crystal, space group, system, functional, remark, result
CaSrO2, #141, Pm_Ca center, ML-r²SCAN with HSE06 band edges, further charges may be stable; 4f levels left out, trap level E_t − E_v (0/+) 5.0 eV
MoSi2(110)/monolayer PdSe2, -, -, ML-r²SCAN+rVV10, -, work of separation without relaxation 2.1 J m-2
CoBa2N2(1 0 1) slab, #139, from the bulk band edges, ML-r2SCAN, -, valence band maximum below the vacuum level 1.8 eV
amorphous Ta0.6C0.4O1.67N0.42 on GaN, -, -, ML-r²SCAN with hybrid band edges, a learned potential made the glass; this method failed a lab check, ΔE_c (Ta0.6C0.4O1.67N0.42 minus GaN) 1.1 eV
Mn4B3N, #187, -, ML-r2SCAN, -, average linear thermal expansion coefficient at 300 K 8 10⁻⁶/K
UMnBa3S6, #167, -, ML-r²SCAN+rVV10, -, average electron effective mass 8 m_0
BaTiO3–Pb0.5Ba0.5TiO3 heterointerface on a (001) SrTiO3 substrate, -, -, an ML model of a dielectric-dependent hybrid with spin–orbit coupling, this method failed a lab check, electron barrier from BaTiO3 into Ba0.5Pb0.5TiO3 0.0 eV
Ba2Se3S, P1, temperature: 300, ML-r²SCAN+rVV10, -, "isotopically pure average lattice thermal conductivity at 300 K (r2SCAN, BTE) 1.3 W/(m K)"
Rh2La6N(1 0 2) slab, #14, -, ML-r²SCAN+rVV10, -, specific surface energy 1.0 J m-2
largely disordered Zn3Zr deposited on a-Al2O3, -, -, ML-r2SCAN, a learned potential made the glass, ideal work of separation with unrelaxed surfaces 2.1 J m-2
TlScS3, #148, -, ML-r2SCAN, -, shear modulus G 25 GPa
TiCaSeS2, #123, -, ML-r2SCAN, -, predicted bandgap energy 0.0 eV
amorphous NbSrBOx (Nb:Sr:B = 45:37:18), -, -, ML-r2SCAN, a learned potential made the glass, static dielectric constant 14
Cd3In6Te4Se8, P1, (100) surface, ML-r²SCAN+rVV10, -, specific surface energy 0.5 J m-2
hexagonal AlN(10-10) with an orthorhombic Cu2ZnSiS4(010) overlayer, -, -, ML-r²SCAN+rVV10, this method failed a lab check, work of separation 1.0 J m-2
amorphous AlYSiOx (Al:Y:Si = 53:23:24), -, -, an ML model of a learned potential, -, density ρ 3.3 g/cm³